Machine-learning estimates, not calculations

With ML-estimated hybrid DFT (HSE06), we obtain for Ag on Hf's site next to interstitial K in HfO2 [Pca21] (remark: shallow levels aren't counted) a (+/0) CTL above the VBM of 0.66 eV.